Crystal  Symmetry  Method  Mean atomic volume [A^3/atom]
In2SrBa2As4  C2/m, no. 12  ML-r2SCAN+rVV10  30.1
AlCuNi  P-3m1, no. 164  ML-r2SCAN  11.8